Estimated by a model fitted to DFT

1. monoclinic HfO2 [P21/c], P_Hf-W_Hf complex: estimated HSE06 (remark: shallow levels aren't counted) ε(+1/-1) measured down from the conduction band edge 1.65 eV
2. diamond cubic Si [Fd-3m], interstitial Mn paired with an extra, interstitial Si atom: estimated HSE06 (remark: shallow levels aren't counted) transition level above valence band (+1/0) 0.91 eV
3. Al2O3 [C2/m], mobile interstitial C, q = +2, θ-phase: ML-estimated r2SCAN migration barrier 1.28 eV
4. 4H-SiC, one Mg atom in place of a host Si atom immediately neighbouring Ca occupying one Si site: ML-HSE06 equilibrium binding energy at mid-gap -0.48 eV